Machine-learning estimates, not calculations

## fluorite CaF2, Al_Ca-Y_Ca complex
ML-predicted HSE06 results
binding energy (positive if they attract) (between neutral defects): 1.16 eV

## alpha-quartz SiO2 (P3221), S_O-N_i complex
ML-predicted HSE06 results
binding energy (positive if they attract) (S_O(0) + N_i(+1) → S_O–N_i(+1)): 1.45 eV